Within ML-r²SCAN, orthorhombic LaYHo₂B₈Ru₄ (Pmn2₁) is found to have a width of the photon-energy range with hyperbolic dispersion of 0.000 eV.

rhombohedral Sr₃Ag₂Zn₇ (R-3m) was studied in ML-r²SCAN, where its width of the photon-energy range with hyperbolic dispersion equals 0.000 eV.

La2CuZn (P4/mmm) was studied in ML-r²SCAN, where its width of the photon-energy range with hyperbolic dispersion equals 0.000 eV.

Within ML-r²SCAN, orthorhombic ZrAl₂W₂ (Cmcm) is found to have a width of the photon-energy range with hyperbolic dispersion of 0.000 eV.

tetragonal Co₃Ag (I4/mmm) was studied in ML-r²SCAN, where its width of the photon-energy range with hyperbolic dispersion equals 0.000 eV.

Ni3Ir2B3 (Cmmm) was studied in ML-r²SCAN, where its width of the photon-energy range with hyperbolic dispersion equals 0.000 eV.

Within ML-r²SCAN+rVV10, monoclinic SnGeSe₄ (C2/m) is found to have a width of the photon-energy range with hyperbolic dispersion of 0.000 eV.

Within ML-r²SCAN, orthorhombic Pt₁₂Al₃Co (Imm2) is found to have a width of the photon-energy range with hyperbolic dispersion of 0.000 eV.

orthorhombic RuC (Immm) was studied in ML-r²SCAN, where its width of the photon-energy range with hyperbolic dispersion equals 0.064 eV.

ErCu6Al6 (Immm) was studied in ML-r²SCAN, where its width of the photon-energy range with hyperbolic dispersion equals 0.000 eV.

orthorhombic Zr₂NbAg₃ (Immm) was studied in ML-r²SCAN, where its width of the photon-energy range with hyperbolic dispersion equals 0.000 eV.

Within ML-r²SCAN, rhombohedral IrPt₂Au (R-3m) is found to have a width of the photon-energy range with hyperbolic dispersion of 0.000 eV.

tetragonal V₂Tc₂RuIrSi₂ (P-4m2) was studied in ML-r²SCAN, where its width of the photon-energy range with hyperbolic dispersion equals 0.000 eV.

hexagonal Mg₃Rh₃CuIr₂ (P-62m) was studied in ML-r²SCAN, where its width of the photon-energy range with hyperbolic dispersion equals 0.000 eV.

Within ML-r²SCAN, orthorhombic Rh₆Ga₅Mg (Cmmm) is found to have a width of the photon-energy range with hyperbolic dispersion of 0.000 eV.

Zn2SbPd2Pt4 (Pm) was studied in ML-r²SCAN, where its width of the photon-energy range with hyperbolic dispersion equals 0.000 eV.

hexagonal Ba₄AlGePdPt (P-6m2) was studied in ML-r²SCAN, where its width of the photon-energy range with hyperbolic dispersion equals 0.000 eV.

Within ML-r²SCAN+rVV10, triclinic Ca₆As₅Rh₄ (P1) is found to have a width of the photon-energy range with hyperbolic dispersion of 0.008 eV.

Within ML-r²SCAN, tetragonal ScGa₄ (I4/mmm) is found to have a width of the photon-energy range with hyperbolic dispersion of 0.000 eV.

Within ML-r²SCAN, hexagonal WMo₃N₆ (P6₃22) is found to have a width of the photon-energy range with hyperbolic dispersion of 0.000 eV.

Within ML-r²SCAN, tetragonal Ho₄PbSe₂S₃ (I4/mmm) is found to have a width of the photon-energy range with hyperbolic dispersion of 0.573 eV.

hexagonal Y₆MnSb₂ (P-62m) was studied in ML-r²SCAN, where its width of the photon-energy range with hyperbolic dispersion equals 0.000 eV.

hexagonal Co₅NiMo₄ (P6₃/mmc) was studied in ML-r²SCAN, where its width of the photon-energy range with hyperbolic dispersion equals 0.000 eV.

Within ML-r²SCAN, rhombohedral Li₆U₂Zn₂Si₄Os₄Pd (R3m) is found to have a width of the photon-energy range with hyperbolic dispersion of 0.000 eV.

orthorhombic Gd₈InGe₈Pd₃ (Amm2) was studied in ML-r²SCAN, where its width of the photon-energy range with hyperbolic dispersion equals 0.000 eV.

La4P2S (R-3m) was studied in ML-r²SCAN+rVV10, where its width of the photon-energy range with hyperbolic dispersion equals 0.000 eV.

Within ML-r²SCAN, Pd6Cu5Ge (Cmmm) is found to have a width of the photon-energy range with hyperbolic dispersion of 0.000 eV.

Within ML-r²SCAN, Ti5CoPd4 (P4/mmm) is found to have a width of the photon-energy range with hyperbolic dispersion of 0.000 eV.

orthorhombic Hf₁₀Fe₆Cu₉Pt₅ (Fddd) was studied in ML-r²SCAN, where its width of the photon-energy range with hyperbolic dispersion equals 0.000 eV.

monoclinic La₃Al₂As₄ (C2/m) was studied in ML-r²SCAN, where its width of the photon-energy range with hyperbolic dispersion equals 0.000 eV.

Within ML-r²SCAN, tetragonal Sc₂NbTi₉ (P4/mmm) is found to have a width of the photon-energy range with hyperbolic dispersion of 0.000 eV.

Within ML-r²SCAN, monoclinic MnTeSe₃ (C2/m) is found to have a width of the photon-energy range with hyperbolic dispersion of 0.000 eV.